Within ML-r2SCAN+rVV10 shifted to the HSE06 gap, At1 Br1 Cl3 Tl1 [P2$_1$/c] is found to have a real part of the refractive index for E ∥ c at 589 nm of 2.80.
Within ML-r2SCAN shifted to the HSE06 gap+SOC, LaHfF6 [P-31c] is found to have a real part of the refractive index for E ∥ c at 589 nm of 1.48.